| crystal | method | remark | result |
|---|---|---|---|
| cubic CdS (110)/CaTe (100) junction | ML-r2SCAN+rVV10 with HSE06 band edges | - | valence band offset of CdS with respect to CaTe -1.07 eV |
| ZrSiO4 (110) with a BaMg2P2 (10-11) overlayer | ML-r2SCAN+rVV10 | this method failed a lab check | work per unit area to separate the interface into two free surfaces 0.54 J m⁻² |